Surrogate-model predictions

| Compound | Space group | System | Functional | Remark | Result |
|---|---|---|---|---|---|
| α-Al2O3 | - | Sr at the Al position next to Ca at the Al position | estimated HSE06 | - | pair binding energy for Ca(Al)^1- + Sr(Al)^1- → (Ca(Al)-Sr(Al))^2- (energy released on pairing) -0.27 eV |
| cubic BAs | F-43m | In on B's site next to Mo on B's site | ML-predicted HSE06 | - | pair binding energy for In(B)^0 + Mo(B)^3+ → (In(B)-Mo(B))^3+ (energy released on pairing) -0.09 eV |
| HfZrO4 | Pc | Li on Hf's site next to Te on O's site, an ordered alloy | surrogate HSE06 | - | pair binding energy for neutral defects (energy released on pairing) 4.58 eV |
| diamond-cubic Ge | - | Ru(i) diffusion, 2+ charge state | estimated r2SCAN | - | migration barrier 0.89 eV |
| In2O3 | Ia-3 | Pt migration by the interstitial mechanism, bixbyite, charge 0 | surrogate r2SCAN | - | migration barrier 1.37 eV |
| rutile GeO2 | P42/mnm | Na at the Ge position next to Fe at the Ge position | ML-predicted HSE06 | - | pair binding energy for Fe(Ge)^0 + Na(Ge)^0 → (Fe(Ge)-Na(Ge))^0 (energy released on pairing) 1.28 eV |
| zinc-blende SiGe | - | F at the Ge position next to C at the Ge position, alloy with ordered site occupancy | ML-predicted HSE06 | shallow levels aren't counted | (3+/2+) thermodynamic transition level above the valence band edge 0.09 eV |
| MgO | Fm-3m | Hf on Mg's site next to Hf on Mg's site | ML-HSE06 | - | pair binding energy for Hf(Mg)^0 + Hf(Mg)^0 → (Hf(Mg)-Hf(Mg))^0 (energy released on pairing) 0.87 eV |
| ferroelectric orthorhombic HfO2 | - | C interstitial next to Ta at the Hf position | ML-predicted HSE06 | - | pair binding energy for Ta(Hf)^0 + C(i)^2- → (Ta(Hf)-C(i))^2- (energy released on pairing) 0.86 eV |
| diamond cubic Si | Fd-3m | substitutional Zn impurity next to a substitutional Cl impurity | ML-HSE06 | shallow levels aren't counted | (0/1-) thermodynamic transition level above the valence band edge 1.09 eV |
| β-Si3N4 | - | Mn(i) diffusion, 3+ charge state | ML-predicted HSE06 | - | migration barrier 0.26 eV |
| cubic InP | F-43m | Te at the P position next to Al at the In position | surrogate HSE06 | - | pair binding energy for neutral defects (energy released on pairing) 0.03 eV |
| 4H-SiC | - | O interstitial next to Pt at the Si position | surrogate HSE06 | - | pair binding energy for Pt(Si)^1+ + O(i)^0 → (Pt(Si)-O(i))^1+ (energy released on pairing) 1.01 eV |
| 2H-AlN | - | Si at the Al position next to Mn at the Al position | ML-predicted HSE06 | - | pair binding energy for Mn(Al)^1+ + Si(Al)^1+ → (Mn(Al)-Si(Al))^2+ (energy released on pairing) -0.41 eV |
| hexagonal La2O3 | P-3m1 | C on La's site next to Hf on La's site | ML-estimated HSE06 | - | pair binding energy for C(La)^5- + Hf(La)^1- → (C(La)-Hf(La))^6- (energy released on pairing) 0.74 eV |
| zinc-blende CdTe | - | F at the Te position next to Cl at the Te position | ML-predicted HSE06 | shallow levels aren't counted | (2+/0) thermodynamic transition level above the valence band edge 1.21 eV |
| rutile SnO2 | - | Cu interstitial next to C at the O position | estimated HSE06 | - | pair binding energy for C(O)^4+ + Cu(i)^1+ → (C(O)-Cu(i))^5+ (energy released on pairing) -0.92 eV |
| monoclinic ZrO2 | P21/c | N interstitial next to Sc at the Zr position | ML-estimated HSE06 | - | pair binding energy for Sc(Zr)^1- + N(i)^3+ → (Sc(Zr)-N(i))^2+ (energy released on pairing) 1.25 eV |
| bixbyite Y2O3 | - | Sr(i) diffusion, 2+ charge state | ML-r2SCAN | - | migration barrier 1.87 eV |
| fluorite CeO2 | - | Sn at the Ce position next to Na at the Ce position | ML-estimated HSE06 | - | pair binding energy for EF = Ev + Eg/2 (energy released on pairing) 0.34 eV |
| tetragonal SrTiO3 | I4/mcm | Cr interstitial next to Na at the Sr position | estimated HSE06 | - | pair binding energy for Na(Sr)^1- + Cr(i)^1+ → (Na(Sr)-Cr(i))^0 (energy released on pairing) 0.25 eV |
| rhombohedral perovskite LaAlO3 | - | Na interstitial next to W at the La position | ML-HSE06 | - | pair binding energy for EF = Ev + Eg/2 (energy released on pairing) 0.08 eV |
| α-quartz SiO2 | P3221 | Sc on Si's site next to Sc on Si's site | ML-HSE06 | - | pair binding energy for Sc(Si)^0 + Sc(Si)^1+ → (Sc(Si)-Sc(Si))^1+ (energy released on pairing) 1.4 eV |
| CuAu-I ordered InGaAs2 | P-4m2 | Ti at the In position next to Ge at the Ga position, alloy with ordered site occupancy | ML-HSE06 | - | pair binding energy for Ge(Ga)^1+ + Ti(In)^1+ → (Ge(Ga)-Ti(In))^2+ (energy released on pairing) -0.27 eV |